Learned estimates of DFT results (not simulated directly):

With ML-HSE06 hybrid DFT, we obtain for the (001) surface of Ag3SbSe2S2 (C2) (from the bulk band edges) an electron affinity of 4.87 eV.

Calculations on In$_4$Ru$_4$Gd$_{16}$O (F-43m) with ML-r2SCAN meta-GGA yield a states at Fermi level with spin-orbit coupling of 0.66 per eV per atom.

Calculations on AuLa$_4$Br$_5$ (C2/m) with ML-r2SCAN+rVV10 yield an interband ε2 (1 eV) of 9.9.

Calculations on the ScRh/c-BN(001) metal-semiconductor junction with ML-r2SCAN with HSE06 band edges (remark: this method failed a lab check) yield a hole barrier of 2.48 eV.

Calculations on BiTiAu$_5$ (P4/mmm) with ML-r2SCAN meta-GGA yield a Poisson ratio of 0.395.

Calculations on Al2MoO5 (C2/m) with ML-r2SCAN meta-GGA yield a Young's modulus of 249 GPa.

With ML-r2SCAN+rVV10 with HSE06 band edges, we obtain for BaSiN$_2$(010) (Cmce) contacted by CoPt(100) (P4/mmm) (remark: this method failed a lab check) a hole barrier of 0.89 eV.

Calculations on GaCu$_2$Ni$_5$ (I4/mmm) with ML-r2SCAN meta-GGA yield a states at Fermi level of 0.61 per eV per atom.

Calculations on the (110) Mn$_4$B surface (Pm-3m) with ML-r2SCAN meta-GGA yield a tensile surface stress averaged over directions of 0.80 N/m.

Calculations on Co$_4$Fe$_4$Cr$_3$Mn (C2/m) with ML-r2SCAN meta-GGA yield an interband ε2 (0.75 eV) of 49.8.

Calculations on AlPrAs$_2$ (P4/nmm) with ML-r2SCAN meta-GGA yield a reflectance (633 nm) of 37.2 %.

With ML-r2SCAN meta-GGA, we obtain for Sn$_2$ZrRa$_3$O$_9$ (P-3m1) a distance to the next conduction band of 2.03 eV.